formula, symmetry, case, functional, remark, result
CuPd(110) bonded to N-terminated Ta2N(0001), -, -, ML-r²SCAN+rVV10, this method failed a lab check, separation work 2.16 J/m2
VRh contact on GaN(0001), -, -, ML-r²SCAN with HSE06 band edges, this method failed a lab check, n-type barrier height 0.95 eV
Ba3Sr2Sb3, #121, -, ML-r²SCAN+rVV10, -, bare plasma frequency ωpl 0.68 eV
Ra2CePtO6, Fm-3m, -, ML-DFT-r2SCAN, -, bulk elastic modulus 151 GPa
VAlAg4O6, #31, -, ML-DFT-r2SCAN, -, estimated electronic band gap 1.00 eV
bilayer HgBi2S4, -, -, ML-r²SCAN+rVV10, this method failed a lab check, work of adhesion (Wad) 0.501 J/m2
GeIrSr(201), #62, -, ML-DFT-PBEsol, -, γ_surf 0.90 J/m2
Ti3AlC(100)/Sb2TeSe2(0001) stack, -, -, ML-r²SCAN+rVV10 with HSE06 band edges, this method failed a lab check, n-type barrier height -0.14 eV
TiEuO3, #96, "Ho_Eu center, at the allowed chemical potentials that minimize its formation energy", ML-r²SCAN with HSE06 band edges, further charges may be stable, formation energy ΔEf with the Fermi level at the center of the bandgap 0.42 eV
amorphous La0.89Nb0.11O1.61, -, -, ML-r²SCAN+rVV10, a learned potential made the glass, Young's modulus (Y) 79 GPa
ScNi contact on CdTe(001), -, -, ML-DFT-r2SCAN, -, γ_int -0.16 J/m2
Mg2Pd, #225, "Mg_Pd + Pd_Mg antisite pair, charge: 0", ML-DFT-r2SCAN, -, formation energy of a pair of neighbouring anti-site defects 2.02 eV
crystalline ZrC on amorphous HfSiO4 with 2 O/nm² between them, -, -, ML-DFT-r2SCAN, a learned potential made the glass; this method failed a lab check, effective work function of the metal on the dielectric 3.84 eV
C5H5Br5, #14, -, ML-r²SCAN+rVV10, -, modulus of elasticity in shear 5.3 GPa
Sr2Ru3O10(100)/AlGaN2(010) [wurtzite (10-10)] stack, -, -, ML-r²SCAN+rVV10 with HSE06 band edges, this method failed a lab check, n-type barrier height 3.07 eV
amorphous Ga0.55In0.31Al0.14O1.5, -, -, ML-r²SCAN+rVV10, a learned potential made the glass, Young's modulus (Y) 116 GPa